Surrogate-model predictions

Calculations on Im-3m Fe(110) on Fd-3m YNi2(110) with ML-r2SCAN+rVV10 yield a work of separation W_sep of 3.95 J/m².
Calculations on P213 ZrOS(110) on Fm-3m RbCl(110) with ML-r2SCAN+rVV10 yield a work of separation W_sep of 0.51 J/m².
With ML-r2SCAN+rVV10, we obtain for titanium digermanide (001)/magnesium diboride (10-11) a work of separation W_sep of 2.42 J/m².
With ML-r2SCAN+rVV10, we obtain for nickel disilicide (110)/Gd2BiO2(103) a work of separation W_sep of 1.28 J/m².
With ML-r2SCAN+rVV10, we obtain for palladium monotelluride (10-10)/Co2MnGa(110) a work of separation W_sep of 2.18 J/m².
With ML-r2SCAN+rVV10, we obtain for dizirconium silicide (101)/Sr3BiN(100) (remark: this method failed a lab check: work of separation) a work of separation W_sep of 1.61 J/m².
With ML-r2SCAN+rVV10, we obtain for ScAlN2(010) [wurtzite (10-10)]/gallium phosphate (10-12) a work of separation W_sep of 2.32 J/m².
Calculations on lanthanum fluoride selenide (0001)/manganese telluride (0001) with ML-r2SCAN+rVV10 yield a work of separation W_sep of 1.03 J/m².
With ML-r2SCAN+rVV10, we obtain for Fm-3m AcH2(111) on P63/m Nb3Te4(10-10) a work of separation W_sep of 1.31 J/m².
With ML-r2SCAN+rVV10, we obtain for ruthenium aluminide (110)/MgAg(110) a work of separation W_sep of 2.94 J/m².
Calculations on Zr9S2(001)/zirconium nitride (100) with ML-r2SCAN+rVV10 yield a work of separation W_sep of 2.86 J/m².
With ML-r2SCAN+rVV10, we obtain for silicon(110)/NdRhO3(100) a work of separation W_sep of 3.24 J/m².